Estimated by a model fitted to DFT

With surrogate HSE06, we obtain for substitutional tellurium on the germanium sublattice beside sulfur substituting for germanium in diamond-cubic Ge in Fd-3m (remark: shallow levels aren't counted) a +2/0 charge-state transition energy above the VBM of 0.65 eV. Calculations on Sn in interstitial configuration in charge state +2 in Al2O3 in R-3c (corundum) with ML-r2SCAN yield a hopping barrier for long-range diffusion of 2.47 eV. With ML-estimated HSE06, we obtain for interstitial Cu next to interstitial F in α-quartz SiO2 (remark: shallow levels aren't counted) a thermodynamic charge transition level (+1/0) from the valence band of 2.53 eV. With ML-predicted HSE06, we obtain for the nearest-neighbour configuration of one Ag atom in place of a host Si atom and B substituting for C in 4H-SiC in P63mc (remark: shallow levels aren't counted) a thermodynamic +2/0 level above the valence band of 0.09 eV. With ML-estimated HSE06, we obtain for the Cu_W-Cl_i complex in tungstenite (WS2) in P63/mmc a binding energy (positive if they attract) (Cu_W(-2) + Cl_i(0) → Cu_W–Cl_i(-2)) of 1.73 eV. Calculations on a vacancy on the O sublattice as a nearest neighbour of Na at a site normally held by Zr in monoclinic ZrO2 with estimated HSE06 yield an energy released by the reaction Na_Zr(-1) + v_O(+2) → Na_Zr–v_O(+1) of 1.33 eV. Calculations on a complex of Na replacing a Hf atom and interstitial N in monoclinic HfO2 with ML-HSE06 (remark: shallow levels aren't counted) yield a ε(-2/-4) referenced to the valence band edge of 3.6 eV. Calculations on Pd occupying one Si site directly beside one Te atom in place of a host Si atom in diamond cubic Si in Fd-3m with ML-estimated HSE06 yield a binding energy (positive if they attract) (Pd_Si(0) + Te_Si(+2) → Pd_Si–Te_Si(+2)) of 0.85 eV. Calculations on C on N's site next to interstitial vanadium (V, which isn't a vacancy) in wurtzite AlN in P63mc with surrogate HSE06 yield a complex binding energy for EF at midgap (energy cost of separating the pair) of 2 eV. With ML-estimated HSE06, we obtain for a complex of Y at a Zr site and a N_i interstitial in HfZrO4 in Pc (an ordered alloy) (remark: shallow levels aren't counted) a depth of the +2/+1 level below the CBM of 4.23 eV. With ML-estimated HSE06, we obtain for one I atom in place of a host P atom paired with a single N interstitial at nearest-neighbour distance in zinc-blende InP in F-43m a binding energy (positive if they attract) (Fermi level at the valence band's top) of -0.53 eV. With estimated HSE06, we obtain for one Mn atom in an interstitial position in the first coordination shell of one Na atom in place of a host Si atom in β-Si3N4 an association energy for Na_Si(-3) + Mn_i(0) → Na_Si–Mn_i(-3) of 0.77 eV. Calculations on Cl on O's site next to Si on Hf's site in hafnon, HfSiO4 with surrogate HSE06 yield a binding energy evaluated at the valence band's top of 0.57 eV. Calculations on the Si_Ga-Cl_i pair in β-Ga2O3 with ML-estimated HSE06 (remark: shallow levels aren't counted) yield a transition level below conduction band (+1/0) of 1.04 eV. Calculations on Sr at a site normally held by Ti as a nearest neighbour of the Sn-on-Ti substitution in anatase TiO2 with ML-HSE06 yield a binding energy for all-neutral constituents of 0.09 eV. Calculations on B on Ga's site next to interstitial Fe in wurtzite GaN in P63mc with surrogate HSE06 yield a binding energy (positive if they attract) (Fermi level at the conduction band's bottom) of 0.79 eV.